1. two-layer ThS2 slab: ML-r²SCAN+rVV10 (remark: this method failed a lab check) separation energy per unit area 0.353 J m⁻²
2. two-layer Pt2SbSe2 slab: ML-r²SCAN+rVV10 (remark: this method failed a lab check) separation energy per unit area 0.568 J m⁻²